InGeBr<sub>3</sub>Cl<sub>4</sub> (space group F-43m) was studied in ML-r²SCAN+rVV10, where its CBM effective mass equals 0.42 mₑ.
Li6Ti2O7 (space group C2/c) was studied in ML-DFT (r2SCAN), where its CBM effective mass equals 2.10 mₑ.
Within ML-r²SCAN+rVV10, CH4CsN3 (space group Pnma) is found to have a CBM effective mass of 1.16 mₑ.
Within ML-DFT (r2SCAN), Sr<sub>3</sub>LaWN<sub>5</sub> (space group P2<sub>1</sub>) is found to have a CBM effective mass of 1.00 mₑ.
Li2Ag4Te3 (space group P-3) was studied in ML-DFT (r2SCAN), where its CBM effective mass equals 0.135 mₑ.
Within ML-r²SCAN+rVV10, BaLi<sub>3</sub>CeBiCl<sub>12</sub> (space group P312) is found to have a CBM effective mass of 48 mₑ.
Within ML-r²SCAN+rVV10, RbPbRhCl<sub>6</sub> (space group P312) is found to have a CBM effective mass of 5.2 mₑ.
KV<sub>6</sub>Se<sub>8</sub> (space group I222) was studied in ML-r²SCAN+rVV10, where its CBM effective mass equals 4.8 mₑ.